{"formula": "silicon dioxide (SiO2)", "sg": "I-42d, no. 122", "case": "O vacancy (VO), at the defect's most favorable μ limit", "xc": "ML-r²SCAN with HSE06 band edges", "remark": "further charges may be stable", "ΔE_f(q = 0) with the Fermi energy at the VBM [eV]": 1.31}
{"formula": "Mn4SnSe6S2", "sg": "Cmcm", "xc": "ML-DFT (r2SCAN)", "Im ε_inter at ħω = 0.75 eV": 17.5}